Formula; Space group; System; Functional; Remark; Charge-state transition level (+/0) under the CBM [eV]
Ca3USc2P6; No. 12; O atom occupying a P lattice site (OP); ML-HSE06; further charges may be stable; 0.48